- TlSr2CuO5 (space group P4/mmm): ML-r2SCAN modulus of rigidity 55 GPa
- BaZn(YO3)F (space group P-6), La on Ba's site, in the growth that favours it most: ML-r2SCAN with HSE06 band edges (remark: further charges may be stable) formation energy ΔEf with the Fermi level at the center of the bandgap -0.23 eV
- Co3Si5 (space group I4/m), (132) surface: ML-r2SCAN surface formation energy 1.67 J/m2
- InGaAs (In fraction 0.875)/ZnTe heterojunction, strained to GaSb (110): ML-HSE06+SOC (remark: this method failed a lab check) conduction-band edge of ZnTe above that of In0.875Ga0.125As 1.62 eV
- Cs2Zn (space group P-3m1), (0001) surface: ML-r2SCAN+rVV10 workfunction 2.07 eV
- RuIn3 (space group P42/mnm), Sn incorporated on the In sublattice (Sn_In): ML-HSE06 (remark: further charges may be stable) donor level (+/0) above Ev 0.53 eV
- PrAlTeO6 (space group P-31c): an ML model of an optimally tuned hybrid (remark: 4f levels left out) predicted VBM–CBM gap 6.75 eV
- silver aluminium telluride (AgAlTe2) (space group I-42d), Ba incorporated on the Ag sublattice (Ba_Ag): ML-HSE06 (remark: further charges may be stable) donor level (+/0) above Ev 2.00 eV